Surrogate-model predictions

At the ML-predicted HSE06 level, a pair made of an interstitial vanadium atom and an interstitial copper atom in 4H-silicon carbide (remark: shallow levels aren't counted) shows a (+2/+1) CTL above the VBM of 1.7 eV.
According to ML-HSE06, the phosphorus-aluminum pair (P_{O}–Al_{La}) in A-lanthanum oxide (remark: shallow levels aren't counted) has a (+3/+1) CTL above the VBM of 2.64 eV.
According to estimated HSE06, the fluorine-arsenic pair (F_{O}–As_{O}) in monoclinic zirconia (remark: shallow levels aren't counted) has a (+8/+6) CTL above the VBM of 0.65 eV.
According to ML-estimated HSE06, the magnesium-iodine pair (Mg_{Zn}–I_{S}) in zinc-blende ZnS (F-43m) (remark: shallow levels aren't counted) has a (+1/−1) CTL above the VBM of 3.17 eV.
According to surrogate HSE06, the tin-gold pair (Sn_{Si}–Au_{Si}) in silicon (remark: shallow levels aren't counted) has a (+1/0) CTL above the VBM of 0.26 eV.
At the ML-estimated HSE06 level, As on Be's site next to interstitial Cl in wurtzite BeO (P63mc) (remark: shallow levels aren't counted) shows a (0/−2) CTL above the VBM of 6.69 eV.
At the ML-predicted HSE06 level, the tin-nitrogen pair (Sn_{Ge}–N_{O}) in α-quartz germanium dioxide (P3121) (remark: shallow levels aren't counted) shows a (+3/+2) CTL above the VBM of 0.45 eV.
According to ML-HSE06, the sulfur-lanthanum pair (S_{N}–La_{B}) in h-boron nitride (P63/mmc) (remark: shallow levels aren't counted) has a (+3/+2) CTL above the VBM of 0.26 eV.
At the surrogate HSE06 level, the silicon-lithium pair (Si_{Hf}–Li_{Hf}) in monoclinic hafnium oxide (remark: shallow levels aren't counted) shows a (+1/0) CTL above the VBM of 0.75 eV.
According to estimated HSE06, Mo on Ga's site next to Si on Ga's site in β-Ga2O3 (C2/m) (remark: shallow levels aren't counted) has a (+4/+3) CTL above the VBM of 1.1 eV.
At the surrogate HSE06 level, the oxygen-magnesium pair (O_{S}–Mg_{Mo}) in molybdenite (molybdenum disulfide) (P63/mmc) (remark: shallow levels aren't counted) shows a (−2/−3) CTL above the VBM of 1.14 eV.
At the ML-predicted HSE06 level, the silicon-calcium pair (Si_{As}–Ca_{B}) in cubic boron arsenide (F-43m) (remark: shallow levels aren't counted) shows a (+1/0) CTL above the VBM of 0.14 eV.
At the surrogate HSE06 level, the germanium-gallium pair (Ge_{Ca}–Ga_{Ca}) in fluorite calcium fluoride (remark: shallow levels aren't counted) shows a (−1/−3) CTL above the VBM of 7.97 eV.
At the estimated HSE06 level, the titanium-germanium pair (Ti_{Hf}–Ge_{Si}) in hafnon (hafnium silicate) (remark: shallow levels aren't counted) shows a (−3/−4) CTL above the VBM of 7.13 eV.
According to ML-HSE06, the scandium-arsenic pair (Sc_{Si}–As_{Si}) in alpha-quartz silica (remark: shallow levels aren't counted) has a (0/−2) CTL above the VBM of 5.36 eV.
At the ML-HSE06 level, F on Se's site next to Mo on W's site in 2H-WSe2 (P63/mmc) (remark: shallow levels aren't counted) shows a (0/−1) CTL above the VBM of 1.34 eV.